## kesterite-type Cu₂ZnGeSe₄, Se vacancy, in the growth that favours it most
ML-r²SCAN with HSE06 band edges results
remark: further charges may be stable
energy of defect formation with the Fermi level at the gap centre: 1.70 eV

## nickel monosilicide in contact with InGaAs₂(110)
ML-DFT (r2SCAN) results
interfacial energy: 1.22 J/m2

## rhombohedral aluminum fluoride (101̄4)/cubic ScPtSb(110) stack
ML-r²SCAN+rVV10 with HSE06 band edges results
valence band offset ΔEv (positive if lower in the substrate): -7.25 eV

## (001) monoclinic SbS₂ surface (C2/m, monoclinic), from the bulk band edges
ML-r²SCAN+rVV10 results
ionisation energy: 5.13 eV

## CuRu3 (Pm-3m), (111) surface
ML-DFT (r2SCAN) results
Ead of F using r²SCAN: -0.43 eV

## (211) cubic CaPd surface (Pm3̄m, cubic)
ML-DFT (r2SCAN) results
work function Φ: 2.83 eV

## monoclinic RaAlH₅ (P2₁/c, monoclinic)
ML-r²SCANh results
predicted band-gap energy: 3.86 eV

## monoclinic Pb₃CoTe (P2₁/m, monoclinic)
ML-r²SCAN+rVV10 results
plasma frequency: 1.99 eV

## cubic Mn (P4₁32, cubic), dilute Cu solute
ML-DFT (r2SCAN) results
dissolution energy from the elemental solute: 0.01 eV

## La3Au2Al7 (R-3m)
ML-DFT (r2SCAN) results
plasma frequency: 3.65 eV

## amorphous alumina covered by Tc₃W, with 7 O/nm² at the interface
ML-DFT (r2SCAN) results
remark: a learned potential made the glass
work per unit area to separate the interface without relaxation: 1.93 J/m2

## tetragonal PdPtSn₄ (P4/mmm, tetragonal)
ML-DFT (r2SCAN) results
enthalpy of formation: -0.40 eV/atom

## potassium niobate/La₀.₅Bi₀.₅Al₀.₂₅Sc₀.₇₅O₃ on Sr₀.₅Pb₀.₅SnO₃(001)
an ML model of a dielectric-dependent hybrid+SOC results
remark: this method failed a lab check
valence band offset ΔEv (positive if lower in the second layer): -0.47 eV

## Sr2Pt3In (R-3m), (0001) surface
ML-DFT (r2SCAN) results
surface energy per unit area: 0.92 J/m2

## P213 CoSi(100) on R-3m RbPrS2(10-14)
ML-r²SCAN+rVV10 with HSE06 band edges results
remark: this method failed a lab check; 4f levels left out
electron injection barrier: 0.98 eV

## FeAl3O7 (P21)
ML-r²SCAN+rVV10 results
G-modulus: 123 GPa